Machine-learning estimates, not calculations

[estimated HSE06] monoclinic HfO2 [P21/c], tantalum replacing a hafnium atom beside a scandium atom occupying a hafnium site (remark: shallow levels aren't counted): E(0/-1) − E_VBM = 4.79 eV
[estimated HSE06] 4H-SiC, single Na atom replacing C and the B-on-C substitution side by side (remark: shallow levels aren't counted): transition level above valence band (0/-1) = 1.69 eV
[ML-HSE06] θ-Al2O3 [C2/m], interstitial C atom directly beside substitutional F on the O site (remark: shallow levels aren't counted): transition level above valence band (+4/+3) = 0.05 eV
[ML-estimated HSE06] HfZrO4 [Pc], complex of the Ga-on-Hf substitution and an interstitial O atom at nearest-neighbour separation, an ordered alloy (remark: shallow levels aren't counted): ε(-3/-5) − E_V = 5.36 eV